Machine-learning estimates, not calculations

We ran ML-estimated r2SCAN+rVV10 on rhenium (0001) in contact with nickel germanide (210) (remark: this method has passed no lab check, and failed one on pairs that react) and found that its work of separation is 3.21 J m⁻². When a titanium trialuminide (001) [I4/mmm]/TmIn₃ (110) [Pm3̄m] stack is calculated with ML-estimated r2SCAN+rVV10, the work of separation is 2.21 J m⁻². When a Zr₃Te (110) [I4̄]/copper niobium sulfide (110) [P4̄3m] stack is calculated with ML-estimated r2SCAN+rVV10 (remark: this method failed a lab check: work of separation), the work of separation is 2.89 J m⁻². When a rubidium iodate (112̄0) [R3m]/NaRhO₂ (0001) [R3̄m] stack is calculated with ML-estimated r2SCAN+rVV10, the work of separation is 0.82 J m⁻². We ran ML-estimated r2SCAN+rVV10 on a tantalum nitride (112̄0) [P6̄2m]/thallium(III) fluoride (010) [Pnma] stack (remark: this method failed a lab check: work of separation) and found that its work of separation is 2.08 J m⁻². When a calcium stannate (001) [Pnma]/zinc silicon arsenide (110) [I4̄2d] stack is calculated with ML-estimated r2SCAN+rVV10, the work of separation is 1.44 J m⁻². We ran ML-estimated r2SCAN+rVV10 on a BaNb₄O₆ (001) [P4/mmm]/terbium arsenide (100) [Fm3̄m] stack and found that its work of separation is 1.79 J m⁻². When a Pd₂Ge (101̄0) [P6̄2m]/titanium trialuminide (001) [I4/mmm] stack is calculated with ML-estimated r2SCAN+rVV10, the work of separation is 3.44 J m⁻².